Estimates, from a fitted model

Columns: ML-estimated band gap [electron volts]; ML-estimated heat of formation [eV/atom]
Fe₄BrI₃O₄ 1.92, -1.12
Zn₀.₃₅Cd₀.₆₅Te 1.77, -0.53
NbTiYbO₆ 3.85, -3.36
Cu₀.₀₅Ga₁.₈S₂.₉₅ 2.75, -0.98
AgBiV₂Se₆ 0.41, -0.53
Cs₃Sb₁.₈₂Bi₀.₁₈Cl₉ 2.88, -1.59
K₃Bi₁.₆Sb₀.₄Br₉ 2.44, -1.26
Ce0.79La0.21O1.915 3.20, -3.80
TiCa₂O₃F₂ 3.50, -3.66
Ba₂As₀.₇₅P₀.₂₅SbSe₅ 1.33, -1.15
Cu₂MnI₄ 3.04, -0.51
RbC2CuSe4 1.99, -0.14
Rb0.02Cs0.98Cl 8.11, -2.31
Ba₃GeTm₂Se₈ (space group Pnma) 1.91, -1.87
CsAlBr3 4.20, -1.63
RbLaS₂O₆ 6.05, -2.30
La₀.₅Y₀.₅Si₃N₅ 4.63, -1.45
HfS1.17Se0.83 1.63, -1.66
In₁.₃Ga₀.₇Se₃ 2.05, -0.71
ZnAg₂Ge₀.₈Sn₀.₂Se₄ 1.54, -0.39
Cu₂ZnSn₀.₄Ge₀.₆S₄ 1.84, -0.57
CaO₀.₉₄I₀.₀₆ 6.56, -3.24
Bi₂CuF₁₂ 2.90, -1.83
Rb₂Ag₀.₉Cu₀.₁BiCl₆ 2.58, -1.47